formula & symmetry & method & electron effective mass [m_e] \\
\hline
CaMgO₂ & Imm2, no. 44 & ML-r2SCAN & 0.5 \\
C₁₂H₉BrN₂O₂Cu & P1̄, no. 2 & ML-r2SCAN+rVV10 & 13 \\
BaCoRuO6 & P312 & ML-r2SCAN+U & 5 \\
BaAgMnF₆ & P312, no. 149 & ML-r2SCAN & 13 \\